Machine-learning estimates, not calculations

According to ML-estimated r2SCAN+rVV10, ZrMo$_{2}$(111) grown on K$_{2}$S(111) (remark: this method failed a lab check: work of separation) has a work of separation per unit area of 1.31 J m⁻².